Estimates for ideal, clean interfaces

At the ML-r2SCAN+rVV10 level, the InBi(001) [P4/nmm]/Hf₃Si₂(110) [P4/mbm] interface shows an ideal work of separation (W_sep) of 2.33 J/m^2.

At the ML-r2SCAN+rVV10 level, P63mc CdS(0001)A on P-3m1 ThCu2P2(0001) shows an ideal work of separation (W_sep) of 0.89 J/m^2.